ML estimates (not calculations)

crystal	symmetry	method	estimated band gap [eV]
Ba₄LaO₁₂Zr₃	Im3̄m, #229	ML-HSE06	0.00
AuSe₂Zn	P4/mbm, #127	ML-HSE06	0.00
Br₃LiMn	P1̄, #2	ML-HSE06	4.78
O₂₀Sn₉Ti	C2/m, #12	ML-HSE06	3.27